| Compound | Symmetry | System | Theory | Remark | (0/1-) charge transition level above the VBM [eV] |
|---|---|---|---|---|---|
| AlS | R-3m | S vacancy | ML-r2SCAN+rVV10 with HSE06 band edges | further charges may be stable | 1.80 |